At the ML-r²SCAN+rVV10 and r²SCAN level, Al4 Cd1 P4 S1 (No. 160) shows a maximum shear piezoelectric charge constant of 0.86 pC/N. At the ML-HSE level, Al1 K1 O6 Sr1 W1 (No. 216) shows a predicted direct band gap of 4.13 eV.